Rough figures, taken from calculations and perturbed at random

At the approximate HSE06 level, a nearest-neighbor pair of Hf replacing an Y atom and an Al_Y substitution in cubic Y2O3 in Ia-3 shows a +2/+1 level, VBM-referenced of 0.84 eV.

At the approximate HSE06 level, Al on Si's site next to C on O's site in α-quartz SiO2 (remark: Al_Si–C_O(+3) may not be converged) shows a fixed-charge binding energy (q = +3) of 5.61 eV.

At the approximate HSE06 level, Ca on Zr's site next to Mg on Zr's site in monoclinic ZrO2 (remark: the host may rearrange around Ca_Zr–Mg_Zr(0); the host may rearrange around Ca_Zr(0)) shows a binding energy with pair and constituents neutral of 1.28 eV.

According to approximate HSE06, the Li_Ga-Ti_Ga pair in β-Ga2O3 has a fixed-charge binding energy for Li_Ga(-2) + Ti_Ga(+1) → Li_Ga–Ti_Ga(-1) of 1.35 eV.

At the approximate HSE06 level, Y on Hf's site next to Y on Hf's site in monoclinic HfO2 shows an energy of the -1/-2 transition below the conduction band bottom of 4.37 eV.

According to approximate HSE06, the first-neighbour pair formed by N substituting for O and substitutional N on the O site in hexagonal La2O3 in P-3m1 (remark: a level of N_O–N_O may be missing) has an energy of the +3/+2 transition above the valence band top of 2.52 eV.

At the approximate HSE06 level, the Si_B-V_N pair in h-BN shows a fixed-charge binding energy (q = +2) of 0.63 eV.

According to approximate HSE06, the nearest-neighbour configuration of the B_Mg substitutional defect and the F-on-O substitution in rock-salt MgO (remark: B_Mg–F_O can rearrange into a lower defect) has a transition level for 0/-1 relative to the VBM of 6.11 eV.

According to approximate HSE06, Au substituting for Si and Bi on the Si sublattice side by side in diamond cubic Si in Fd-3m (remark: at or just beyond a band edge in HSE06) has a ε(-1/-2) − E_V of 0.84 eV.

At the approximate HSE06 level, the N_P-Te_P pair in zinc-blende GaP shows an energy lowering upon pairing, N_P(0) + Te_P(+1) → N_P–Te_P(+1) of 0.2 eV.

At the approximate HSE06 level, the nearest-neighbour configuration of an extra Li atom between lattice sites and the Na_Zn substitutional defect in wurtzite ZnO (remark: a level of Na_Zn may be missing) shows a neutral-state association energy of 3.25 eV.

At the approximate HSE06 level, a C_N substitution paired with C substituting for N in wurtzite GaN in P63mc shows a pair binding energy at total charge -2 of -0.41 eV.

According to approximate HSE06, a nearest-neighbor pair of lanthanum replacing an aluminum atom and a carbon atom occupying an oxygen site in alpha-Al2O3 (remark: C_O–La_Al(+4) may not be converged; the host may rearrange around C_O–La_Al(+4); C_O(+4) may not be converged) has a binding energy (attraction positive) for C_O(+4) + La_Al(0) → C_O–La_Al(+4) of 2.48 eV.

At the approximate HSE06 level, the first-neighbour pair formed by Mg at a site normally held by Si and the Ti_Si substitutional defect in 4H-SiC in P63mc shows a stabilization energy of the pair in Mg_Si(0) + Ti_Si(0) → Mg_Si–Ti_Si(0) of 0.17 eV.

At the approximate HSE06 level, Hf replacing an Al atom paired with Zn replacing an Al atom in 2H-AlN shows a charge-neutral pair binding energy of 4.68 eV.